Estimates, from a fitted model

Columns: ML-estimated incompressibility [GPa]; ML-estimated melting point [K]; ML-estimated linear expansion coefficient [10⁻⁶ K⁻¹]; ML-estimated mean atomic volume [Å³ per atom]; ML-estimated modulus of rigidity [GPa]
O0.8Cu0.2: 23.3, 490, 25.8, 12.23, 19
Ag1 In1 O8 S2: 50, 990, 13.6, 12.99, 25
erbium hafnate: 175, 2600, 8.4, 12.87, 100
B1 Mg2 Nd1 O4: 137, 1900, 10.3, 11.00, 78
Ga2 Ge3 Mn3 S12: 44.1, 1200, 9.4, 21.7, 23
F8 Sb1 V1: 15.6, 500, 23.4, 14.56, 13
Ba2 Co1 F6: 57, 1300, 18.1, 15.28, 29
H6 N2 O10 Ti1: 19.8, 430, 25.8, 9.88, 12
Ni4Sb9.9Si2.1: 90, 1000, 12.8, 21.3, 43
Li0.12Co0.95Zn0.05O2: 91, 1200, 11.8, 11.02, 39
C12 F2 O32 Rb9 Y3: 40.5, 1000, 24.3, 15.01, 19
Cu0.32Ni0.68Te2 (P-3m1, no. 164): 53, 980, 14.6, 23.3, 24
C2 N2 Tm1: 57, 1200, 10.4, 14.88, 29
IrCo2.4Ni0.6B0.35: 249, 1500, 10.7, 11.38, 100
Fe0.67Mn0.33: 135, 1600, 12.1, 12.10, 80
O4STe (Cmmm): 35.4, 700, 16.2, 14.51, 19